Estimated by a model fitted to DFT

{"formula": "wurtzite ZnO", "case": "Mg replacing a Zn atom next to N substituting for O", "xc": "ML-predicted HSE06", "remark": "shallow levels aren't counted", "location of ε(0/-1) above the valence band edge [eV]": 1.56}
{"formula": "zinc-blende GaAs", "case": "nearest-neighbour configuration of the Li interstitial and As at a site normally held by Ga", "xc": "ML-HSE06", "remark": "shallow levels aren't counted", "transition level above valence band (+3/+2) [eV]": 0.08}
{"formula": "Si-I", "case": "first-neighbour pair formed by the Cu_i defect and the Au-on-Si substitution", "xc": "estimated HSE06", "remark": "shallow levels aren't counted", "position of the 0/-1 level above the VBM [eV]": 0.74}
{"formula": "antiferrodistortive SrTiO3", "case": "nearest-neighbour configuration of a single Mn atom replacing Ti and the Te_O substitutional defect", "xc": "ML-HSE06", "remark": "shallow levels aren't counted", "location of ε(+5/+4) above the valence band edge [eV]": 0.76}
{"formula": "2H-WS2", "sg": "P63/mmc", "case": "B_W-Se_S complex", "xc": "ML-predicted HSE06", "remark": "shallow levels aren't counted", "ε(-1/-2) − E_V [eV]": 0.69}
{"formula": "bixbyite In2O3", "sg": "Ia-3", "case": "C substituting for In paired with a vacancy on the O site", "xc": "ML-estimated HSE06", "remark": "shallow levels aren't counted", "ε(+3/+1) above the valence band maximum [eV]": 2.37}
{"formula": "zinc-blende InP", "case": "F_i defect adjacent to a vacancy on the In sublattice", "xc": "estimated HSE06", "remark": "shallow levels aren't counted", "ε(-1/-2) above the valence band maximum [eV]": 0.89}
{"formula": "MgO", "sg": "Fm-3m", "case": "Sc_Mg-Ni_i pair", "xc": "ML-estimated HSE06", "remark": "shallow levels aren't counted", "thermodynamic +3/+2 level above the valence band [eV]": 1.63}
{"formula": "anatase (TiO2)", "case": "Sb on Ti's site next to Y on Ti's site", "xc": "ML-HSE06", "remark": "shallow levels aren't counted", "E(+2/+1) − E_VBM [eV]": 0.85}
{"formula": "w-AlN", "case": "Hf_Al-Mn_Al pair", "xc": "estimated HSE06", "remark": "shallow levels aren't counted", "transition level above valence band (+2/+1) [eV]": 0.76}
{"formula": "C", "sg": "Fd-3m", "case": "nearest-neighbor pair of substitutional selenium on the carbon sublattice and substitutional aluminum on the carbon sublattice", "xc": "ML-predicted HSE06", "remark": "shallow levels aren't counted", "position of the +1/0 level above the VBM [eV]": 3.99}
{"formula": "HfO2", "sg": "Pca21", "case": "zirconium at a hafnium site paired with an extra, interstitial fluorine atom", "xc": "ML-estimated HSE06", "remark": "shallow levels aren't counted", "(0/-1) level measured from the valence band maximum [eV]": 1.2}